Surrogate-model predictions

[ML-predicted r2SCAN+rVV10] Pnma TiSi(001) on P63/mmc Li3P(0001) (remark: this method failed a lab check: work of separation): work per unit area to separate the interface into two free surfaces = 1.16 J/m²
[ML-predicted r2SCAN+rVV10] ruthenium(0001) [P6₃/mmc]/vanadium pentoxide (001) [P2₁/m] (remark: this method failed a lab check: work of separation): work per unit area to separate the interface into two free surfaces = 1.3 J/m²
[ML-predicted r2SCAN+rVV10] P63/m Nb3Se4(10-10) on I4/m Ti4O5(101): work per unit area to separate the interface into two free surfaces = 1.87 J/m²
[ML-predicted r2SCAN+rVV10] niobium-tin(110) [Pm-3n]/yttrium orthoaluminate (001) [Pnma] (remark: this method failed a lab check: work of separation): work per unit area to separate the interface into two free surfaces = 2.23 J/m²
[ML-predicted r2SCAN+rVV10] iron diphosphide (101) [Pnnm]/copper(I) bromide (100) [F-43m]: work per unit area to separate the interface into two free surfaces = 0.95 J/m²
[ML-predicted r2SCAN+rVV10] P4/mmm CuAu(001) on Fm-3m YP(100): work per unit area to separate the interface into two free surfaces = 2.24 J/m²
[ML-predicted r2SCAN+rVV10] P42/mnm MoO2(101) on F-43m AlP(110) (remark: this method failed a lab check: work of separation): work per unit area to separate the interface into two free surfaces = 1.35 J/m²
[ML-predicted r2SCAN+rVV10] P4/nmm SrTiN2(001) on F-43m ScPdSb(100): work per unit area to separate the interface into two free surfaces = 0.94 J/m²
[ML-predicted r2SCAN+rVV10] iridium(001) in contact with WC-terminated ditungsten carbide (110) (remark: this method has passed no lab check, and failed one on pairs that react): reversible work per unit area to separate the interface into two free surfaces = 5.52 J/m²
[ML-predicted r2SCAN+rVV10] nickel(110) [Fm-3m]/pentaniobium trisilicide (110) [I4/mcm]: work per unit area to separate the interface into two free surfaces = 4.47 J/m²
[ML-predicted r2SCAN+rVV10] iron diarsenide (010) [Pnnm]/AlInP₂(112) [P-4m2] [zincblende (110)]: work per unit area to separate the interface into two free surfaces = 0.86 J/m²
[ML-predicted r2SCAN+rVV10] Pna21 ZnSiN2(010) on P21/m ZrS3(001): work per unit area to separate the interface into two free surfaces = 0.37 J/m²
[ML-predicted r2SCAN+rVV10] lithium sulfide (111) [Fm-3m]/lithium telluride (111) [Fm-3m]: work per unit area to separate the interface into two free surfaces = 0.36 J/m²
[ML-predicted r2SCAN+rVV10] ruthenium aluminide (111) [Pm-3m]/Y₄C₅(010) [Pbam]: work per unit area to separate the interface into two free surfaces = 4.45 J/m²
[ML-predicted r2SCAN+rVV10] cadmium(0001) [P6₃/mmc]/BaAg₅(0001) [P6/mmm]: work per unit area to separate the interface into two free surfaces = 1.61 J/m²
[ML-predicted r2SCAN+rVV10] lanthanum(111) in contact with tin dioxide (110) (remark: this method failed a lab check: a work of adhesion's change between two substrates): reversible work per unit area to separate the interface into two free surfaces = 3.16 J/m²
[ML-predicted r2SCAN+rVV10] PtCoO₂(0001) [R-3m]/thallium(10-10) [P6₃/mmc]: work per unit area to separate the interface into two free surfaces = 3.2 J/m²
[ML-predicted r2SCAN+rVV10] aluminum diboride (10-11) [P6/mmm]/tantalum(100) [Im-3m]: work per unit area to separate the interface into two free surfaces = 3.85 J/m²
[ML-predicted r2SCAN+rVV10] tantalum disilicide (10-10) [P6₄22]/molybdenum ditelluride (0001) [P6₃/mmc] (remark: this method failed a lab check: work of separation): work per unit area to separate the interface into two free surfaces = 0.9 J/m²
[ML-predicted r2SCAN+rVV10] copper(110) [Fm-3m]/rubidium sulfide (110) [Fm-3m] (remark: this method failed a lab check: work of separation): work per unit area to separate the interface into two free surfaces = 0.87 J/m²
[ML-predicted r2SCAN+rVV10] NbIr₃(111) [Pm-3m]/pentamolybdenum trisilicide (101) [I4/mcm]: work per unit area to separate the interface into two free surfaces = 4.96 J/m²
[ML-predicted r2SCAN+rVV10] magnesium(0001) in contact with brookite-structured titanium dioxide (110) (remark: this method failed a lab check: a work of adhesion's change between two substrates): reversible work per unit area to separate the interface into two free surfaces = 1.45 J/m²
[ML-predicted r2SCAN+rVV10] aluminum(111) in contact with tantalum hemicarbide (01−12) (remark: this method has passed no lab check, and failed one on pairs that react): reversible work per unit area to separate the interface into two free surfaces = 3.44 J/m²
[ML-predicted r2SCAN+rVV10] Pm-3n Mo3Ge(100) on P4/mbm YB4(001): work per unit area to separate the interface into two free surfaces = 4.47 J/m²
[ML-predicted r2SCAN+rVV10] thallium indium disulfide (0001) [P6₃/mmc]/calcium hydride bromide (001) [P4/nmm]: work per unit area to separate the interface into two free surfaces = 0.16 J/m²
[ML-predicted r2SCAN+rVV10] Pnma HfSi(001) on P3121 BaZnO2(10-10) (remark: this method failed a lab check: work of separation): work per unit area to separate the interface into two free surfaces = 2.66 J/m²
[ML-predicted r2SCAN+rVV10] F-43m BeSe(110) on R-3m RbLuSe2(10-14): work per unit area to separate the interface into two free surfaces = 0.39 J/m²
[ML-predicted r2SCAN+rVV10] titanium disulfide (0001) [P-3m1]/boron subarsenide (0001) [R-3m]: work per unit area to separate the interface into two free surfaces = 2.24 J/m²
[ML-predicted r2SCAN+rVV10] CoPt(001) [P4/mmm]/zinc selenide (111)A [F-43m] (remark: this method failed a lab check: work of separation): work per unit area to separate the interface into two free surfaces = 1.95 J/m²
[ML-predicted r2SCAN+rVV10] Mo(110) on Ni2B(101) (CuAl2 structure) (remark: this method has passed no lab check, and failed one on pairs that react): reversible work per unit area to separate the interface into two free surfaces = 4.98 J/m²
[ML-predicted r2SCAN+rVV10] lanthanum antimonide (100) [Fm-3m]/BaZrN₂(001) [P4/nmm] (remark: this method failed a lab check: work of separation): work per unit area to separate the interface into two free surfaces = 0.61 J/m²
[ML-predicted r2SCAN+rVV10] P21/c Co2Al9(101) on P21/m V2O5(001) (remark: this method failed a lab check: work of separation): work per unit area to separate the interface into two free surfaces = 2.84 J/m²